Surrogate-model predictions

Q: What does ML-HSE06 hybrid DFT give for a complex of interstitial Be and a Ga atom occupying a Cd lattice site in CdTe?
A: The association energy (Ga_Cd[+] + Be_i[2+] ⇌ (Ga_Cd–Be_i)[3+], positive means attraction) is -0.6 eV.

Q: What does surrogate HSE06 hybrid DFT give for a complex of the Si self-interstitial and N on a lattice site in Si?
A: The association energy (N_Si[−] + Si_i[0] ⇌ (N_Si–Si_i)[−], positive means attraction) is 3.81 eV.